interface of β-In0.25Ga1.75O3 with β-Al0.75Ga1.25O3, strained to β-AlIn0.5Ga0.5O3 (010) | an ML model of a dielectric-dependent hybrid+SOC (remark: this method failed a lab check) | conduction band offset (β-Al0.75Ga1.25O3 relative to β-In0.25Ga1.75O3) 0.94 eV
interface of β-In0.5Ga1.5O3 with β-AlIn0.5Ga0.5O3, strained to β-In0.25Ga1.75O3 (−201) | an ML model of a dielectric-dependent hybrid+SOC (remark: this method failed a lab check) | conduction band offset (β-AlIn0.5Ga0.5O3 relative to β-In0.5Ga1.5O3) 0.45 eV